# Properties predicted by machine learning for materials that may not exist (not calculations)

amorphous Co69Si9B5P17 by ML-r²SCAN (remark: a learned potential made the glass; the modulus is about 15% above a fully relaxed glass's) => modulus of elasticity in tension 175 GPa
barium metagermanate (BaGeO3) in P212121, (001) slab by ML-RPBE => Ead of H using RPBE 1.24 eV